crystal & space group & method & remark & result \\
\hline
film of Sc(0001) on fluorite-type CeO2(110) & - & ML-r²SCAN+rVV10 & this method failed a lab check & work of adhesion (limited to the metal's work of cohesion) 3.02 J/m² \\
PbH3SBr3 & Cm & ML-r²SCAN+rVV10 shifted to the HSE06 gap & - & direct absorption onset at α = 1 μm⁻¹ 3.19 eV \\
Fe5Be & Cmmm & ML-r2SCAN & - & maximum on-site magnetic moment 2.75 μB \\
P3121 Te(10-10) on Pnnm RuP2(101) & - & ML-r²SCAN+rVV10 & - & interface dipole potential -0.45 eV \\
Li2ZnO2 & P21 & ML-r2SCAN & - & C12 66 GPa \\
InAs2Pd5Pb5 & R-3m & ML-r2SCAN & - & largest principal plasma frequency 4.28 eV \\
Ge12AgZn3 & P4/mmm & ML-r2SCAN & - & imaginary part of the interband dielectric function at 5 eV 8.5 \\
Sc6Ge2PBi3 & P4/nmm & ML-r2SCAN & - & solar absorptance of an opaque sample 53.2 % \\